# Estimates from a network trained on simulations for possibly hypothetical materials (not simulated directly)

cubic Cs2TeCl6(110) grown on tetragonal TiAl(101) was studied in ML-r²SCAN+rVV10 (remark: this method failed a lab check), where its work of separation equals 1.33 J m⁻².
Within ML-r²SCAN+rVV10, cubic Ag(100) grown on tetragonal NbRu(101) (remark: this method failed a lab check) is found to have a work of separation of 2.79 J m⁻².
tetragonal Mg2NF(001) grown on monoclinic LaTaO4(100), fit 2 was studied in ML-r²SCAN+rVV10 (remark: this method failed a lab check), where its work of separation equals 1.07 J m⁻².
cubic Lu2O3(110) grown on tetragonal TaAs(001), fit 2 was studied in ML-r²SCAN+rVV10 (remark: this method failed a lab check), where its work of separation equals 2.37 J m⁻².
Within ML-r²SCAN+rVV10, F-43m BAs(110) on R-3m Bi2Te2S(0001) (remark: this method failed a lab check) is found to have a work of separation of 0.23 J m⁻².
Within ML-r²SCAN+rVV10, P63/mmc Hf(0001) on Fm-3m NaCl(110) (remark: this method failed a lab check) is found to have a work of separation of 0.73 J m⁻².
Within ML-r²SCAN+rVV10, Ibam SiS2(010) on Fd-3m Si(100) (remark: this method failed a lab check) is found to have a work of separation of 0.28 J m⁻².
Within ML-r²SCAN+rVV10, hexagonal Y5Si3(0001) grown on cubic SiC2N4(100) (remark: this method failed a lab check) is found to have a work of separation of 2.14 J m⁻².
rhombohedral RbLuO2(10-14) grown on cubic SrTiO3(110) was studied in ML-r²SCAN+rVV10 (remark: this method failed a lab check), where its work of separation equals 0.76 J m⁻².
Within ML-r²SCAN+rVV10, cubic FeNi3(110) grown on cubic ErAs(100) (remark: this method failed a lab check) is found to have a work of separation of 2.56 J m⁻².
Within ML-r²SCAN+rVV10, cubic Rh(111) grown on tetragonal BaO2(110) (remark: this method failed a lab check) is found to have a work of separation of 1.28 J m⁻².
Within ML-r²SCAN+rVV10, cubic NdSb(100) grown on monoclinic NdNbO4(010) (remark: this method failed a lab check) is found to have a work of separation of 0.71 J m⁻².
Within ML-r²SCAN+rVV10, tetragonal CuInSe2(101) grown on InSe(0001) [P-6m2] (remark: this method failed a lab check) is found to have a work of separation of 0.19 J m⁻².
orthorhombic ScSi(010) grown on tetragonal K2MgH4(001) was studied in ML-r²SCAN+rVV10 (remark: this method failed a lab check), where its work of separation equals 0.46 J m⁻².
Within ML-r²SCAN+rVV10, tetragonal Cu2CdGeSe4(103) grown on orthorhombic Al4CO4(010) (remark: this method failed a lab check) is found to have a work of separation of 0.87 J m⁻².
Within ML-r²SCAN+rVV10, cubic Pd(111) grown on tetragonal Ba2PbO4(112), fit 3 (remark: this method failed a lab check) is found to have a work of separation of 1.55 J m⁻².
Within ML-r²SCAN+rVV10, tetragonal BaHfN2(001) grown on orthorhombic CaAg(010), fit 4 (remark: this method failed a lab check) is found to have a work of separation of 0.83 J m⁻².
Within ML-r²SCAN+rVV10, tetragonal NbRu(101) grown on cubic MgSe2(100) (remark: this method failed a lab check) is found to have a work of separation of 2.79 J m⁻².
cubic GaN(110) grown on hexagonal Re(10-10) was studied in ML-r²SCAN+rVV10 (remark: this method failed a lab check), where its work of separation equals 3.28 J m⁻².
cubic CdS(110) grown on rhombohedral RhF3(11-20) was studied in ML-r²SCAN+rVV10 (remark: this method failed a lab check), where its work of separation equals 1.55 J m⁻².
orthorhombic CaSnO3(010) grown on tetragonal Y2BiO2(101) was studied in ML-r²SCAN+rVV10 (remark: this method failed a lab check), where its work of separation equals 2.17 J m⁻².
hexagonal GaN(0001)A grown on tetragonal RbAlF4(001) was studied in ML-r²SCAN+rVV10 (remark: this method failed a lab check), where its work of separation equals 0.19 J m⁻².
Within ML-r²SCAN+rVV10, cubic RuAl(110) grown on cubic Ar(100) (remark: this method failed a lab check) is found to have a work of separation of 0.14 J m⁻².
Within ML-r²SCAN+rVV10, hexagonal CdS(11-20) grown on trigonal CaMg2Sb2(0001) (remark: this method failed a lab check) is found to have a work of separation of 0.76 J m⁻².